Calculated results with some random noise added

[approximate HSE06] monoclinic HfO2, single Nb atom replacing Hf and La at a site normally held by Hf side by side: binding energy (positive if they attract) (La_Hf(-1) + Nb_Hf(-1) → La_Hf–Nb_Hf(-2)) = 0.13 eV
[approximate HSE06] Si-I, S atom occupying a Si site paired with a Cl interstitial (remark: the host may rearrange around S_Si–Cl_i(-1); at or just beyond a band edge in HSE06): thermodynamic charge transition level (0/-1) from the valence band = 1.12 eV
[approximate HSE06] α-Al2O3, La on Al's site next to Zr on Al's site: position of the 0/-1 level above the VBM = 6.38 eV
[approximate HSE06] monoclinic ZrO2, Hf on the Zr site beside C in place of one O atom: complex binding energy, C_O(-2) + Hf_Zr(0) → C_O–Hf_Zr(-2) = -0.03 eV
[approximate HSE06] HfZrO4 (Pc), extra, interstitial H atom beside La substituting for Hf, an ordered alloy: reaction energy gain for La_Hf(-1) + H_i(+1) → La_Hf–H_i(0) = 0.19 eV